# Values estimated by a neural network for materials that may not exist

According to ML-r2SCAN with HSE06 band edges, a Ge_F center in GeNbO3F (P2_1/c, No. 14) (remark: further charges may be stable) has a charge-state transition level (0/1-) referenced to the VBM of 2.00 eV.

According to ML-DD-RSH-CAM, an O_Se center in Y2O2Se (P-3m1, No. 164) (remark: further charges may be stable) has a charge-state transition level (0/1-) referenced to the VBM of 3.60 eV.

At the ML-r2SCAN level, amorphous B38La33Si29 oxide (remark: a learned potential made the glass) shows a static dielectric constant of 10.5.

According to ML-r2SCAN, Mn5Hf6Ge (Immm, No. 71) has a ΔE_f of -0.14 eV atom⁻¹.

According to ML-r2SCAN, the (104) surface of CeB2 (P-4m2, No. 115) has a work function Φ of 2.65 eV.

According to ML-r2SCAN, the (11-20) surface of KCu4Se4 (P-3m1, No. 164) has a work function Φ of 4.69 eV.

At the ML-HSE06 with spin–orbit coupling level, In0.5Ga0.5As0.875P0.125/Al0.125Ga0.875As0.1875Sb0.8125 on In0.6875Ga0.3125As(001) (remark: this method failed a lab check) shows a conduction-band edge of Al0.125Ga0.875As0.1875Sb0.8125 above that of In0.5Ga0.5As0.875P0.125 of 0.69 eV.

According to ML-r2SCAN, amorphous Fe0.51Ta0.3Al0.13C0.06 (remark: a learned potential made the glass; the modulus is about 15% above a fully relaxed glass's) has an elastic modulus (E) of 149 GPa.

According to ML-r2SCAN with HSE06 band edges, F on O's site in Sr3W2O9 (C2/c) (remark: further charges may be stable) has a charge-state transition level (1+/0) referenced to the VBM of 3.67 eV.

At the ML-r2SCAN+rVV10 with HSE06 band edges level, monolayer PtSe2 on TaSe2 (remark: this method failed a lab check) shows a φ_Bn of 1.29 eV.

At the ML-r2SCAN level, Cs4SnMoSe4O3 (P2_1/c, No. 14) shows an incompressibility of 13.1 GPa.

According to ML-r2SCAN, Rb2AuBi (Cmcm) has a shear modulus of 6.6 GPa.

According to ML-HSE06, the (131) surface of K3CeAc2Se6 (C2/m) (from the bulk band edges) has an ionization energy of 4.61 eV.

According to ML-r2SCAN, La3In on GaAs(001) has an areal energy density of the interface of -2.50 J m-2.

According to ML-r2SCAN+rVV10 with HSE06 band edges, Fm-3m LiF(100) on R-3c LaAlO3(01-12) has a valence-band edge of LiF above that of LaAlO3 of -3.97 eV.

According to ML-r2SCAN, the (100) surface of Rb3Ho(PO4)2 (P2_1/m, No. 11) (from the bulk band edges) (remark: 4f levels left out) has an ionization energy of 4.44 eV.